Output of a DFT surrogate for materials that may not exist.

ML-DFT-r2SCAN run on Hf3O (I-4), (213) surface plane finished: surface energy γ = 2.0 J m-2
ML-r2SCAN with HSE06 band edges run on film of WN on ZnS (110) (remark: this method failed a lab check) finished: electron Schottky barrier = 1.4 eV
ML-r2SCAN+rVV10 run on Ru (0001) in contact with Ti-terminated Ti3AlC2 (0001) (312 MAX structure) (remark: this method failed a lab check) finished: work of separation = 5.6 J m-2
ML-DFT-r2SCAN run on Ra4MgSnNb2O12 (P212121) finished: bulk modulus B_0 = 127 GPa